Within ML-r²SCAN+rVV10, amorphous Al16.6Hf14.6La9.3O42.2N17.2 (remark: a learned potential made the glass) is found to have a per-atom formation energy of -2.9 eV atom⁻¹.
WTa glass (atomic ratio W:Ta = 71:29) was studied in ML-r2SCAN meta-GGA (remark: a learned potential made the glass), where its per-atom formation energy equals 0.3 eV atom⁻¹.
amorphous Si58Nb42 oxynitride with 52% N was studied in ML-r²SCAN+rVV10 (remark: a learned potential made the glass), where its per-atom formation energy equals -1.9 eV atom⁻¹.
Within ML-r²SCAN+rVV10, amorphous Hf27.3Y12.2O35.7N24.8 (remark: a learned potential made the glass) is found to have a per-atom formation energy of -2.9 eV atom⁻¹.
Within ML-r²SCAN+rVV10, amorphous Hf18.4Al11.1Y5.8Sc3.1O51.1N10.5 (remark: a learned potential made the glass) is found to have a per-atom formation energy of -3.3 eV atom⁻¹.
Within ML-r2SCAN meta-GGA, CoAlGaZr glass (atomic ratio Co:Al:Ga:Zr = 36:30:23:11) (remark: a learned potential made the glass) is found to have a per-atom formation energy of -0.2 eV atom⁻¹.
Within ML-r2SCAN meta-GGA, amorphous ZrNiN (atomic ratio Zr:Ni:N = 45:44:11) (remark: a learned potential made the glass) is found to have a per-atom formation energy of -0.6 eV atom⁻¹.
Within ML-r²SCAN+rVV10, amorphous Si23P9.9O59.7N7.4 (remark: a learned potential made the glass) is found to have a per-atom formation energy of -2.5 eV atom⁻¹.
Within ML-r²SCAN+rVV10, amorphous SnP (atomic ratio Sn:P = 14:86) (remark: a learned potential made the glass) is found to have a per-atom formation energy of 0.0 eV atom⁻¹.
amorphous Sb36Se53S11 was studied in ML-r²SCAN+rVV10 (remark: a learned potential made the glass), where its per-atom formation energy equals -0.2 eV atom⁻¹.
Within ML-r²SCAN+rVV10, amorphous Nb48La41Si7Zr4 oxide (remark: a learned potential made the glass) is found to have a per-atom formation energy of -3.3 eV atom⁻¹.
amorphous Ti18Ta9.5Ba6.4O66.1 was studied in ML-r²SCAN+rVV10 (remark: a learned potential made the glass), where its per-atom formation energy equals -3.3 eV atom⁻¹.
Within ML-r²SCAN+rVV10, amorphous Si12Zr8.7Ge6.7Te6O66.7 (remark: a learned potential made the glass) is found to have a per-atom formation energy of -2.5 eV atom⁻¹.
amorphous Co66P19Fe5Ta10 was studied in ML-r2SCAN meta-GGA (remark: a learned potential made the glass), where its per-atom formation energy equals -0.2 eV atom⁻¹.
Within ML-r²SCAN+rVV10, amorphous Si72Al23B5 oxide (remark: a learned potential made the glass) is found to have a per-atom formation energy of -3.0 eV atom⁻¹.
Within ML-r²SCAN+rVV10, amorphous Si14.6Y13.4Sr11.4O60.6 (remark: a learned potential made the glass) is found to have a per-atom formation energy of -3.4 eV atom⁻¹.
amorphous In16.8Ga15.5Zn9.6O58.1 was studied in ML-r²SCAN+rVV10 (remark: a learned potential made the glass), where its per-atom formation energy equals -1.8 eV atom⁻¹.
Within ML-r²SCAN+rVV10, amorphous Si41Hf21B20Zn18 oxide (remark: a learned potential made the glass) is found to have a per-atom formation energy of -2.9 eV atom⁻¹.
amorphous Al27.3Ti10.6O62.1 was studied in ML-r²SCAN+rVV10 (remark: a learned potential made the glass), where its per-atom formation energy equals -3.3 eV atom⁻¹.
Within ML-r²SCAN+rVV10, amorphous In24Al10Ga6O60 (remark: a learned potential made the glass) is found to have a per-atom formation energy of -2.2 eV atom⁻¹.
Within ML-r²SCAN+rVV10, amorphous S71W18Mg11 oxide (remark: a learned potential made the glass) is found to have a per-atom formation energy of -2.0 eV atom⁻¹.
amorphous Zr20.1Lu9.7Bi6.1O64 was studied in ML-r²SCAN+rVV10 (remark: a learned potential made the glass), where its per-atom formation energy equals -3.4 eV atom⁻¹.
Within ML-r²SCAN+rVV10, amorphous Bi73Al18Si9 oxide (remark: a learned potential made the glass) is found to have a per-atom formation energy of -1.8 eV atom⁻¹.
Within ML-r²SCAN+rVV10, amorphous Ti16.4Lu9.4Hf4.5Si4.5O65.1 (remark: a learned potential made the glass) is found to have a per-atom formation energy of -3.5 eV atom⁻¹.
amorphous Al64Si25B11 oxynitride with 56% N was studied in ML-r²SCAN+rVV10 (remark: a learned potential made the glass), where its per-atom formation energy equals -2.0 eV atom⁻¹.
amorphous FeBP (atomic ratio Fe:B:P = 18:6:76) was studied in ML-r2SCAN meta-GGA (remark: a learned potential made the glass), where its per-atom formation energy equals -0.2 eV atom⁻¹.
amorphous B30.3Ge5.4Si2.7O61.6 was studied in ML-r²SCAN+rVV10 (remark: a learned potential made the glass), where its per-atom formation energy equals -2.4 eV atom⁻¹.
HfNb glass (atomic ratio Hf:Nb = 86:14) was studied in ML-r2SCAN meta-GGA (remark: a learned potential made the glass), where its per-atom formation energy equals 0.2 eV atom⁻¹.
amorphous Ag70Pb30 oxide was studied in ML-r²SCAN+rVV10 (remark: a learned potential made the glass), where its per-atom formation energy equals -0.8 eV atom⁻¹.
Within ML-r²SCAN+rVV10, amorphous SiC:H (15 at.% Si, 41 at.% C and 44 at.% H, 2.044 g/cm3) (remark: a learned potential made the glass) is found to have a per-atom formation energy of 0.0 eV atom⁻¹.
amorphous Sn85Ge15 oxide was studied in ML-r²SCAN+rVV10 (remark: a learned potential made the glass), where its per-atom formation energy equals -1.7 eV atom⁻¹.
amorphous Al54Hf35Si11 oxide was studied in ML-r²SCAN+rVV10 (remark: a learned potential made the glass), where its per-atom formation energy equals -3.4 eV atom⁻¹.